Output of a DFT surrogate for real and hypothetical materials (not simulated directly):

ML-r²SCAN+rVV10 run on Br1 Gd5 Ge3 in Fmmm, No. 69 finished: formation energy = -1.1 eV/atom
ML-r2SCAN meta-GGA run on F1 O4 Ta1 Zr1 (111) surface in P2221, No. 17 finished: ionization energy = 7.7 eV
an ML model of the study of a defect (r²SCAN, against HSE06's band edges) run on germanium(IV) oxide in Pca21, No. 29, Al_Ge (remark: further charges may be stable) finished: defect's formation energy in mid-gap, under the growth that favours it = 1.1 eV
ML-HSE06 hybrid DFT run on barium molybdate(VI) in I41/a, No. 88, H_i (remark: further charges may be stable) finished: transition level above valence band (0/-1) = 4.8 eV
ML-r2SCAN meta-GGA run on a-Fe12B41P47 (at.%) (remark: a learned potential made the glass; the modulus is about 15% above a fully relaxed glass's) finished: Young's modulus = 137 GPa
ML-r²SCAN+rVV10 run on cesium barium telluride (Cs2Ba2Te3) in I4/mmm, No. 139, (110) surface plane, from the bulk band edges finished: ionization energy = 4.0 eV
ML-r²SCAN+rVV10 run on cesium lithium selenide (CsLiSe) in P4/nmm, No. 129 (remark: without LO-TO splitting) finished: highest zone-center phonon frequency = 342 cm-1
ML-r2SCAN meta-GGA run on face-centered cubic vanadium metal, dilute Y impurity finished: heat of solution from its element = 2.7 eV
ML-r²SCAN+rVV10 run on scandium indium sulfide (Sc3InS6) in I41/amd, No. 141, (101) surface plane finished: ionization energy = 5.9 eV
ML-r²SCAN+rVV10 run on a-ZnO–MgO–ZrO2 (68 mol% ZnO, 25 mol% MgO, 7 mol% ZrO2) (remark: a learned potential made the glass) finished: Young's modulus = 99 GPa
ML-HSE06 with spin-orbit coupling where it matters, averaged at 300 K, over all directions run on lutetium indium lanthanum oxide (Lu6In5LaO18) in Cm, No. 8, carriers: both finished: mean hole mass in HSE06 = 2.8 mₑ
ML-r2SCAN meta-GGA run on silver mercury hafnium sulfide (Ag2HgHfS4) in Pmma, No. 51 finished: hole mass = 0.8 m_e